ML estimates for known or invented materials.

At the ML-r2SCAN with HSE06's shift level, a-Hf₀.₈₃La₀.₀₉Y₀.₀₈O₀.₇₆₆N₀.₇₆₆ (remark: a learned potential made the glass; this method failed a lab check) shows a predicted Tauc gap of 3.21 eV.
At the ML-r2SCAN with HSE06's shift level, amorphous Sn52Al31W17 oxide (remark: a learned potential made the glass; this method failed a lab check) shows a predicted Tauc gap of 3.65 eV.